Learned estimates of DFT results for possibly hypothetical materials (not first-principles results)

ML-r2SCAN predicts that Y4NiGa3 in Pmm2 has an absorption cross section per unit volume of a small sphere in water from 400 to 700 nm of 23 μm²/μm³.

ML-r2SCAN gives NiGa2 in I4/mmm an absorption cross section per unit volume of a small sphere in water from 400 to 700 nm of 16 μm²/μm³.